Estimated by a model fitted to DFT

1. fluorite-type PtIn2 (111)/C15 LuIr2 (111) junction: surrogate r2SCAN+rVV10 work of separation 2.48 J m⁻²
2. TiSi2 (111) (Fddd)/rock-salt InTe (110) junction: surrogate r2SCAN+rVV10 work of separation 0.92 J m⁻²
3. cubic RuAl (110)/cubic MgAg (110) junction: surrogate r2SCAN+rVV10 work of separation 2.94 J m⁻²
4. tetragonal AlGaAs2 (001) [zincblende (100)]/tetragonal HfO2 (001) junction: surrogate r2SCAN+rVV10 work of separation 0.49 J m⁻²
5. hexagonal MgB2 (0001)/fcc Ac (111) junction: surrogate r2SCAN+rVV10 work of separation 3.69 J m⁻²
6. orthorhombic Ca2Sn (100)/SiO2 (001) (I-42d) junction: surrogate r2SCAN+rVV10 work of separation 2.74 J m⁻²
7. cubic TaIr3 (100)/tetragonal CuAu (101) junction: surrogate r2SCAN+rVV10 work of separation 3.99 J m⁻²
8. trigonal HfS2 (0001)/rhombohedral Te4O9 (0001) junction: surrogate r2SCAN+rVV10 work of separation 0.28 J m⁻²
9. La(001) on LiYF4(112) (scheelite structure): surrogate r2SCAN+rVV10 (remark: this method failed a lab check: a work of adhesion's change between two substrates) work of separation 0.62 J m⁻²
10. Ni(001) on Al-ended Ti2AlC(0001) (211 MAX structure): surrogate r2SCAN+rVV10 (remark: this method has passed no lab check, and failed one on pairs that react) work of separation 4.68 J m⁻²
11. hexagonal Mo2GaC (0001)/cubic ZrB12 (110) junction: surrogate r2SCAN+rVV10 work of separation 4.89 J m⁻²
12. cubic TaN (100)/orthorhombic Ca2Sn (100) junction: surrogate r2SCAN+rVV10 (remark: this method failed a lab check: work of separation) work of separation 0.96 J m⁻²
13. trigonal Co2AlSi2 (0001)/cubic BeS (111)B junction: surrogate r2SCAN+rVV10 (remark: this method failed a lab check: work of separation) work of separation 1.08 J m⁻²
14. P4/mmm MnAl(201) on P63/mmc Sr(0001): surrogate r2SCAN+rVV10 work of separation 1.75 J m⁻²
15. Fm-3m Au(110) on I-43d Sc4C3(110): surrogate r2SCAN+rVV10 (remark: this method failed a lab check: work of separation) work of separation 3.05 J m⁻²
16. hexagonal GaN (11-20)/orthorhombic Ca2Sn (001) junction: surrogate r2SCAN+rVV10 work of separation 1.45 J m⁻²
17. Pb (111)/B-terminated aluminium diboride-type AlB2 (0001) interface: surrogate r2SCAN+rVV10 (remark: this method has passed no lab check, and failed one on pairs that react) work of separation 1.33 J m⁻²
18. P-3m1 Co2AlSi2(01-11) on P63/mmc Zr(0001): surrogate r2SCAN+rVV10 work of separation 3.94 J m⁻²
19. I4/mmm ZrH2(101) on F-43m ZnTe(110): surrogate r2SCAN+rVV10 (remark: this method failed a lab check: work of separation) work of separation 0.92 J m⁻²
20. cubic K2PtCl6 (100)/rhombohedral BaTiF6 (01-12) junction: surrogate r2SCAN+rVV10 work of separation 0.18 J m⁻²
21. hexagonal Ru (0001)/L12 ScRh3 (100) junction: surrogate r2SCAN+rVV10 work of separation 4.87 J m⁻²
22. Ta(110) on B-ended Mo2B(001) (CuAl2 structure): surrogate r2SCAN+rVV10 (remark: this method has passed no lab check, and failed one on pairs that react) work of separation 5.58 J m⁻²
23. tetragonal TiAlN2 (110) [rock salt (100)]/orthorhombic KAuO2 (010) junction: surrogate r2SCAN+rVV10 (remark: this method failed a lab check: work of separation) work of separation 0.24 J m⁻²
24. Pm-3m MgAu(111) on R-3m YOF(01-12): surrogate r2SCAN+rVV10 (remark: this method failed a lab check: work of separation) work of separation 0.95 J m⁻²